Estimates, from a fitted model

# ML-estimated static dielectric constant; ML-estimated ΔH_f [eV per atom]; ML-estimated band gap [eV]; ML-estimated thermal conductivity k [W/mK]
MoGaNaTeO8, 8.9, -1.77, 3.67, 2.37
Si0.97Pb0.03O2, 4.90, -3.07, 6.84, 5.00
Ti0.41Mg0.59N, 68, -1.43, 2.14, 7.1
Ni0.023Cr1.922Ga0.08Se3, 15.5, -0.70, 0.82, 2.16
LaBa3Sb3O12, 16.6, -2.59, 3.81, 1.70
Ba2Ho0.5Lu0.5NbCe0.018O6.04, 40.4, -3.44, 3.81, 2.46
ScEuGe2S5, 16.6, -1.35, 1.54, 1.08
Sr3N4, 13.5, -0.65, 0.51, 2.41